| compound | symmetry | system | method | remark | result |
|---|---|---|---|---|---|
| Ru2IrB2 | P4/mbm | - | ML-r²SCAN | - | B0 334 GPa |
| CaTh2Cu2B2Ru2 | I4/mmm | (116) surface | ML-r²SCAN | - | work function 3.21 eV |
| GaN (0001) contacted by Sn | - | - | ML-r²SCAN | - | energy per unit interface area 1.13 J m⁻² |
| SrV(PO4)2 | C2/m | - | ML-GW (G0W0@r2SCAN) | - | predicted band gap 2.77 eV |
| CsTaS4 | Cm | - | ML-HSE | - | predicted band gap 2.18 eV |
| junction between β-Al0.25In0.25Ga1.5O3 and β-(AlxIn1−x)2O3 (x = 0.75), coherently strained to (001)-oriented β-Al1.5In0.5O3 | - | - | an ML model of a dielectric-dependent hybrid with spin–orbit coupling | this method failed a lab check | barrier height for holes going from the first layer to the second layer 0.30 eV |
| Y5Zr6N9 | Cmc21 | v(N)^{0} center, in the nitrogen-rich limit | ML-r²SCAN | - | formation enthalpy 4.00 eV |
| Co(0001) on Pd2Si(10−11) (Fe2P structure) | - | - | ML-r2SCAN+rVV10 | this method failed a lab check | work of interfacial separation per unit area 3.10 J m⁻² |